Task: estimate the ML-DFT-HSE06 result for RaSrMgTeO<sub>6</sub> [F-43m] (remark: without LO-TO splitting).
Answer: top zone-centre optical mode 758 cm^-1

Task: estimate the ML-DFT-r2SCAN result for Ag<sub>3</sub>VS<sub>4</sub> [Pmn2<sub>1</sub>] (remark: without LO-TO splitting).
Answer: top zone-centre optical mode 440 cm^-1

Task: estimate the ML-PBEsol+U result for chromium(III) sulfate [R-3] (remark: without LO-TO splitting).
Answer: top zone-centre optical mode 1257 cm^-1

Q: What does ML-DFT-r2SCAN give for tysonite-type bismuth trifluoride (remark: without LO-TO splitting)?
A: The top zone-centre optical mode is 436 cm^-1.

Q: What does ML-r2SCAN+U give for Mn<sub>2</sub>VO<sub>5</sub> [Pnma] (remark: without LO-TO splitting)?
A: The top zone-centre optical mode is 921 cm^-1.

Q: What does ML-r2SCAN+U give for BaMn(SiO<sub>3</sub>)F<sub>2</sub> [P6<sub>3</sub>/m] (remark: without LO-TO splitting)?
A: The top zone-centre optical mode is 984 cm^-1.

Task: estimate the ML-DFT-r2SCAN result for Y2P4O13 [C2221] (remark: without LO-TO splitting).
Answer: top zone-centre optical mode 1282 cm^-1

Q: What does ML-DFT-r2SCAN give for SrCaNb<sub>2</sub>O<sub>7</sub> [P2<sub>1</sub>/c] (remark: without LO-TO splitting)?
A: The top zone-centre optical mode is 883 cm^-1.

Q: What does ML-DFT-PBEsol give for NiGe2O6 [Pnnm] (remark: without LO-TO splitting)?
A: The top zone-centre optical mode is 795 cm^-1.

Q: What does ML-r2SCAN+rVV10 give for LiLaCdTeO<sub>6</sub> [R3] (remark: without LO-TO splitting)?
A: The top zone-centre optical mode is 714 cm^-1.

Q: What does ML-DFT-r2SCAN give for La<sub>2</sub>TiO<sub>5</sub> [P2<sub>1</sub>/c] (remark: without LO-TO splitting)?
A: The top zone-centre optical mode is 839 cm^-1.

Q: What does ML-DFT-r2SCAN give for Na2PdS2 [Cmc21] (remark: without LO-TO splitting)?
A: The top zone-centre optical mode is 335 cm^-1.

Q: What does ML-r2SCAN+rVV10 give for K4GeSe4 [P-421c] (remark: without LO-TO splitting)?
A: The top zone-centre optical mode is 265 cm^-1.

Q: What does ML-DFT-r2SCAN give for Ba<sub>2</sub>Lu<sub>2</sub>In<sub>2</sub>Ag<sub>4</sub>SO<sub>13</sub> [P1] (remark: without LO-TO splitting)?
A: The top zone-centre optical mode is 850 cm^-1.

Q: What does ML-r2SCAN+U give for TlCrNiF<sub>8</sub> [I-4m2] (remark: without LO-TO splitting)?
A: The top zone-centre optical mode is 611 cm^-1.

Task: estimate the ML-r2SCAN+rVV10 result for Sr4ZrSe6 [R-3c] (remark: without LO-TO splitting).
Answer: top zone-centre optical mode 220 cm^-1

Q: What does ML-r2SCAN+U give for PtNi(SO<sub>3</sub>)<sub>2</sub> [Cmc2<sub>1</sub>] (remark: without LO-TO splitting)?
A: The top zone-centre optical mode is 1113 cm^-1.

Q: What does ML-DFT-r2SCAN give for Fr3U3Hg2Te20 [P63/mmc] (remark: without LO-TO splitting)?
A: The top zone-centre optical mode is 186 cm^-1.

Task: estimate the ML-DFT-r2SCAN result for CaPdAs [P6<sub>3</sub>/mmc] (remark: without LO-TO splitting).
Answer: top zone-centre optical mode 244 cm^-1

Q: What does ML-HSEsol give for BaCa2SbP [R32] (remark: without LO-TO splitting)?
A: The top zone-centre optical mode is 270 cm^-1.

Task: estimate the ML-r2SCAN+rVV10 result for GeSb<sub>2</sub>Se<sub>4</sub> [R3m] (remark: without LO-TO splitting).
Answer: top zone-centre optical mode 216 cm^-1

Task: estimate the ML-DFT-r2SCAN result for Cs2LiBiF6 [Fm-3m] (remark: without LO-TO splitting).
Answer: top zone-centre optical mode 435 cm^-1

Q: What does ML-r2SCAN+rVV10 give for C<sub>8</sub>H<sub>6</sub>O<sub>6</sub>Ti [P1] (remark: without LO-TO splitting)?
A: The top zone-centre optical mode is 3399 cm^-1.

Task: estimate the ML-r2SCAN+U result for Li<sub>2</sub>V<sub>2</sub>Cr<sub>2</sub>O<sub>7</sub> [P2] (remark: without LO-TO splitting).
Answer: top zone-centre optical mode 677 cm^-1